Estimated by a model fitted to DFT

{"formula": "PtS2(0001) (P-3m1)/MgF2(100) (P42/mnm) interface", "xc": "ML-r2SCAN+rVV10", "W_sep [J/m2]": 0.24}
{"formula": "PrMg2(110) (Fd-3m)/FeAs2(101) (Pnnm) interface", "xc": "ML-r2SCAN+rVV10", "remark": "this method failed a lab check: work of separation", "W_sep [J/m2]": 2.63}